P-3m1 Ge2Sb2Te5(0001) on Pna21 MgSiN2(010) was studied in ML-r²SCAN+rVV10 (remark: this method failed a lab check), where its interface separation energy equals 0.40 J/m^2. Within ML-r²SCAN+rVV10, the trigonal Co2AlSi2 (01-11)/rhombohedral ZnCO3 (10-14) interface (remark: this method failed a lab check) is found to have an interface separation energy of 0.73 J/m^2. Within ML-r²SCAN+rVV10, R3m InSe(0001) on F-43m CdSe(110) (remark: this method failed a lab check) is found to have an interface separation energy of 0.21 J/m^2. the monoclinic As2Se3 (010)/orthorhombic Ag2SO4 (111) interface was studied in ML-r²SCAN+rVV10 (remark: this method failed a lab check), where its interface separation energy equals 0.54 J/m^2. the cubic NaCl (100)/rhombohedral MgAl2Se4 (0001) interface, coincidence cell 2 was studied in ML-r²SCAN+rVV10 (remark: this method failed a lab check), where its interface separation energy equals 0.18 J/m^2. R-3m HgIn(11-20) on Fm-3m CoSi2(110), fit 3 was studied in ML-r²SCAN+rVV10 (remark: this method failed a lab check), where its interface separation energy equals 1.84 J/m^2. Within ML-r²SCAN+rVV10, the cubic RbH (110)/cubic C (111) interface, coincidence cell 2 (remark: this method failed a lab check) is found to have an interface separation energy of 2.11 J/m^2. Within ML-r²SCAN+rVV10, the hexagonal MoP (10-10)/hexagonal Mg (0001) interface (remark: this method failed a lab check) is found to have an interface separation energy of 2.03 J/m^2. Within ML-r²SCAN+rVV10, the cubic Ar (111)/cubic Mo (100) interface, coincidence cell 3 (remark: this method failed a lab check) is found to have an interface separation energy of 0.32 J/m^2. Fm-3m Ag(111) on P-3m1 ZrTe2(0001) was studied in ML-r²SCAN+rVV10 (remark: this method failed a lab check), where its interface separation energy equals 0.88 J/m^2. Within ML-r²SCAN+rVV10, P2/c ZnWO4(110) on F-43m SiC(110) (remark: this method failed a lab check) is found to have an interface separation energy of 2.10 J/m^2. the orthorhombic Cr3C2 (001)/cubic RuGe (100) interface was studied in ML-r²SCAN+rVV10 (remark: this method failed a lab check), where its interface separation energy equals 4.13 J/m^2.